crystal; symmetry; functional; result
orthorhombic Hf5Si2Te2Mo5; Pca2_1; ML-r²SCAN; modulus of the electron spin polarization P(EF) 2.2 %
orthorhombic K2Ca2IrO6; P2_12_12_1; ML-r²SCAN; largest atom-resolved magnetic moment 1.18 μ_B